Surrogate-model predictions

formula & space group & case & functional & remark & result \\
\hline
α-Al2O3 & - & complex of the C_Al substitutional defect and the Fe-on-Al substitution at nearest-neighbour separation & estimated HSE06 & shallow levels aren't counted & +1/0 thermodynamic level (from VBM) 3.5 eV \\
wurtzite GaN & P63mc & vacancy on the Ga sublattice and the S_N substitutional defect side by side & surrogate HSE06 & shallow levels aren't counted & ε(0/-1) − E_V 1.5 eV \\
Hf0.5Zr0.5O2 in hafnia's polar orthorhombic form, with Hf and Zr in alternate (001) planes & - & single Ba atom replacing Zr directly beside Ga occupying one Hf site & estimated HSE06 & shallow levels aren't counted & transition level above valence band (0/-1) 0.93 eV \\
bixbyite In2O3 & Ia-3 & Ti_In-Cr_i complex & ML-predicted HSE06 & shallow levels aren't counted & ε(+4/+3) − E_V 0.97 eV \\
α-quartz SiO2 & - & Nb replacing a Si atom next to a C_i interstitial & ML-estimated HSE06 & shallow levels aren't counted & position of the -2/-3 level above the VBM 7.56 eV \\
beta-Si3N4 & P63/m & complex of Al replacing a Si atom and Cd replacing a Si atom & ML-predicted HSE06 & shallow levels aren't counted & transition level above valence band (0/-1) 0.7 eV \\
zinc-blende GaAs & - & Cu occupying one Ga site paired with Li occupying one Ga site at nearest-neighbour distance & ML-estimated HSE06 & shallow levels aren't counted & transition level above valence band (-3/-4) 1.3 eV \\
β-Ga2O3 & C2/m & As on O's site next to interstitial H & estimated HSE06 & shallow levels aren't counted & (+6/+4) level measured from the valence band maximum 0.77 eV \\
wurtzite ZnO & - & nearest-neighbour pair of one Co atom in an interstitial position and one Y atom in place of a host Zn atom & ML-estimated HSE06 & shallow levels aren't counted & ε(+3/+2) above the valence band maximum 0.72 eV \\
diamond (C) & - & Ga on C's site next to Zn on C's site & estimated HSE06 & shallow levels aren't counted & transition level above valence band (+1/0) 0.59 eV \\
cubic Y2O3 & Ia-3 & B on Y's site next to Be on Y's site & ML-predicted HSE06 & shallow levels aren't counted & transition level above valence band (+1/0) 1.38 eV \\
zinc-blende BAs & - & interstitial Cr atom and Sn substituting for B on neighbouring sites & ML-HSE06 & shallow levels aren't counted & transition level above valence band (+2/+1) 0.6 eV \\